Estimates, from a fitted model

Columns: ML-estimated shear modulus [GPa]; ML-estimated formation enthalpy [eV/atom]; ML-estimated Debye temperature [K]; ML-estimated bulk modulus B [GPa]; ML-estimated tensile modulus [GPa]
LaNiGe3 = 51 -0.66 305 100 131
CuGe2Pr = 44.8 -0.64 321 90 115
Ag0.3Cu0.7 = 39.7 0.03 286 130 108
LiYCl4 = 11.1 -2.45 242 29 29.5
Ba2SiH2O5 = 27.0 -2.71 314 60 69
B2Ir2Ga = 98 -0.34 345 250 246
Pd3Sn4 = 35.8 -0.52 234 100 103
Zn0.74Fe0.18Mg0.08Al1.74Ga0.25O4 = 99 -2.94 725 210 258
ordered Ta0.5Nb0.5CrS4 = 34.9 -1.03 299 54 84
MnSnIr2 = 71 -0.34 251 210 187
CsEuF4 = 18.0 -3.78 221 39 47.6
CaSi0.99Ga0.01N2 = 83 -1.45 684 150 209
SrScAl2 = 31.7 -0.37 340 49 78
TiPb2 = 28.9 -0.13 178 70 76
Ni3As2 = 47.9 -0.31 324 140 131
Na0.75Rb0.25I = 7.1 -1.54 140 14 17.8